Source of all values: a machine-learned model estimating the named method's output, not calculations or measurements. Some random noise has been added.

Turning to an interface between Nb and SiGe(100) containing nitrogen on the Si sublattice (remark: an idealized interface), the ML-DFT (r2SCAN) interface segregation energy amounts to -2.9 eV.
Here the association energy (neutral defects, positive means attraction) for the complex formed by a substitutional Hf impurity at the Ge site and a substitutional vanadium impurity at the Si site in zinc-blende Si0.5Ge0.5 (No. 216, alloy with ordered site occupancy) is given by ML-hybrid DFT (HSE06) as 2.2 eV.
With the ML-hybrid DFT (HSE06) functional, the pairing energy (isolated defects minus complex) for neutral pair from neutral constituents for the Ag–W complex (Ag_i–W_i) in monoclinic HfO2 (#14) works out to about 0.3 eV.
For the complex formed by Zr at an interstitial site and F at an interstitial site in cubic ZnTe, the pair binding energy (neutral pair from neutral constituents, > 0 is attractive) at the ML-hybrid DFT (HSE06) level of theory is about 2.5 eV.
Entry for the Cu(111)/corundum-structured Al$_{2}$O$_{3}$(0001) interface with a sheet density of 5.1e14 oxygen atoms per cm² (remark: not checked against measurements): ML-DFT (r2SCAN) relaxed separation work = 1.1 J/m2.
As for an O$_{i}$-Fe$_{i}$ pair in α-Ge, the binding energy of the complex for neutral defects (isolated defects minus complex) with ML-hybrid DFT (HSE06) comes out at about 0.5 eV.
According to ML-r2SCAN+rVV10, the work of separation for Ga(010)/W$_{2}$C(111) with phosphorus at 10.9 atoms per nm² between film and substrate (remark: this method has passed no lab check, and failed one on pairs that react) equals 1.4 J/m2.
Our ML-hybrid DFT (HSE06) estimate of the binding energy (positive if they attract) (between neutral defects) for Fe$_\text{i}$-N$_\text{O}$ in corundum (Al$_{2}$O$_{3}$) is 5.5 eV.
The neutral-interstitial binding energy for an extra hydrogen atom between lattice sites trapped by a complex of one vacancy and one Si on adjoining lattice sites in germanium (Ge), according to ML-hybrid DFT (HSE06), is 2.43 eV.
The short answer is that the ML-DFT (r2SCAN) relaxed interfacial work of separation for the In(101)/MoSi-terminated Mo$_{3}$Si(001) junction incorporating 10.9 boron atoms per square nanometre (remark: not checked against measurements) is 1.2 J/m2.
For a pair made of Si replacing Al and a Mo interstitial defect in θ-Al₂O₃, the pair binding energy for neutral pair from neutral constituents (positive = bound) expected from ML-hybrid DFT (HSE06) is about 0.7 eV.
The ML-DFT (r2SCAN) functional places the segregation energy for a single phosphorus atom replacing Si at the interface between Pt$_{2}$Ge and Si(100) (remark: an idealized interface) at -0.5 eV.
ML-hybrid DFT (HSE06) predicts the pair binding energy (neutral defects, positive = bound) for the Zn-Zn pair (ZnSi–ZnSi) in diamond cubic silicon to be about 1.20 eV.
The short answer is that the ML-hybrid DFT (HSE06) attachment energy (one extra neutral interstitial joining a neutral cluster, positive if bound) for the defect in diamond cubic Si (Fd-3m) made by adding a single hydrogen interstitial to a vacancy with one Ge on neighbouring lattice sites is 2.7 eV.
In the case of a layer of Ni(111) on a substrate of SnO$_{2}$(110) with oxygen at 9.3 atoms per nm² sandwiched between them (remark: this method failed a lab check: a work of adhesion's change between two substrates), the interfacial work of separation from ML-r2SCAN+rVV10 is 0.83 J/m2.
The ML-hybrid DFT (HSE06) functional places the binding energy of the complex (positive means attraction) for neutral pair from neutral constituents for Bi on P's site next to interstitial Pt in zinc-blende GaP (F-43m) at about 0.34 eV.
Evaluating the pairing energy for neutral defects (positive if bound) for the Nb_Si–Y_Si complex in zinc-blende Si0.5Ge0.5 (an ordered alloy) with ML-hybrid DFT (HSE06) gives 1.2 eV.
Turning to Te_O-Al_i in cassiterite (stannic oxide), the ML-hybrid DFT (HSE06) binding energy (positive if they attract) (between neutral defects) amounts to 0.18 eV.
